Surrogate-model predictions

Crystal; Theory; Remark; Work of separation [J/m2]
Ti₈C₅(01-12) [R-3m] deposited on Sc₂S₃(001) [Fddd]; ML-predicted r2SCAN+rVV10; this method failed a lab check: work of separation; 1.4
C49-type HfSi₂(111)–Y(0001) interface; ML-predicted r2SCAN+rVV10; this method has passed no lab check, and failed one on pairs that react; 3.17
YH₂(110) [Fm-3m] deposited on TiRu(110) [Pm-3m]; ML-predicted r2SCAN+rVV10; -; 2.17
Sr₂Nb₅O₉(001) [P4/mmm] deposited on Ag₂SiS₃(001) [P2₁/c]; ML-predicted r2SCAN+rVV10; this method failed a lab check: work of separation; 0.9
MoO₂(010) [P2₁/c] deposited on MgSiN₂(010) [Pna2₁]; ML-predicted r2SCAN+rVV10; this method failed a lab check: work of separation; 1.93
Zr₃Te(100) [I-4] deposited on TiAl(110) [P4/mmm]; ML-predicted r2SCAN+rVV10; -; 2.74
K₂Se(111) [Fm-3m] deposited on PtF₄(010) [Fdd2]; ML-predicted r2SCAN+rVV10; -; 1.8
NdMg₂(100) [Fd-3m] deposited on K(100) [Im-3m]; ML-predicted r2SCAN+rVV10; -; 0.69
TaB(001) [Cmcm] deposited on DyH₂(111) [Fm-3m]; ML-predicted r2SCAN+rVV10; -; 2.68
PtAl(100) [P2₁3] deposited on Pd₇Se₂(10-1) [P2₁/c]; ML-predicted r2SCAN+rVV10; -; 2.96
P6222 TaGe2(10-11) on P6/mmm SrAg5(11-21); ML-predicted r2SCAN+rVV10; -; 1.86
TiSi₂(010) [Cmcm] deposited on MnPd(001) [P4/mmm]; ML-predicted r2SCAN+rVV10; -; 3.41
Fm-3m TiC(100) on Fd-3m YNi2(100); ML-predicted r2SCAN+rVV10; -; 3.12
Pd₁₆S₇(110) [I-43m] deposited on TaRu(101) [P4/mmm]; ML-predicted r2SCAN+rVV10; -; 3.94
Mo₅Si₃(101) [I4/mcm] deposited on K₂S(110) [Fm-3m]; ML-predicted r2SCAN+rVV10; this method failed a lab check: work of separation; 1.19
W(110) [Im-3m] deposited on Ti(10-10) [P6₃/mmc]; ML-predicted r2SCAN+rVV10; -; 5.82
Fm-3m Ir(111) on P6/mmm La10Si8O3(10-10); ML-predicted r2SCAN+rVV10; -; 3.9
CrSBr(001) [Pmmn] deposited on Si₂CN₄(100) [Aea2]; ML-predicted r2SCAN+rVV10; -; 0.24
Fm-3m NiO(100) on Pnnm RuP2(101); ML-predicted r2SCAN+rVV10; -; 1.3
Fm-3m ThGe(100) on Pm-3m ErMg(100); ML-predicted r2SCAN+rVV10; -; 2.11
FeNi₃(100) [Pm-3m] deposited on Y₂BiO₂(001) [I4/mmm]; ML-predicted r2SCAN+rVV10; -; 2.84
SrMg₂N₂(10-11) [P-3m1] deposited on Li₂O(111) [Fm-3m]; ML-predicted r2SCAN+rVV10; -; 0.61
SnTe(100) [Fm-3m] deposited on BaSnO₃(110) [Pm-3m]; ML-predicted r2SCAN+rVV10; -; 0.94
Fm-3m Rb2Se(111) on Fd-3m Ge(100); ML-predicted r2SCAN+rVV10; -; 0.46
P212121 BaGeO3(001) on C2/c Ta2O5(100); ML-predicted r2SCAN+rVV10; -; 0.89
Mo₂N(001) [I4₁/amd] deposited on SrMg(110) [Pm-3m]; ML-predicted r2SCAN+rVV10; -; 2.03
TaB(001) [Cmcm] deposited on Ti₂AlN(0001) [P6₃/mmc]; ML-predicted r2SCAN+rVV10; -; 4.75
I4/mmm Ba2PbO4(110) on Fm-3m GeTe(111); ML-predicted r2SCAN+rVV10; -; 0.81
Fm-3m ScB12(110) on Ia-3 Gd2O3(110); ML-predicted r2SCAN+rVV10; this method failed a lab check: work of separation; 2.48
HgCdTe₂(100) [P-4m2] [zincblende (110)] deposited on KBr(110) [Fm-3m]; ML-predicted r2SCAN+rVV10; -; 0.45
Sr₂GeSe₄(100) [Ama2] deposited on Rb₃AuO(110) [Pm-3m]; ML-predicted r2SCAN+rVV10; -; 0.86
Mg(0001) on Y2Si2O7(110) (thortveitite structure); ML-predicted r2SCAN+rVV10; this method failed a lab check: a work of adhesion's change between two substrates; 0.82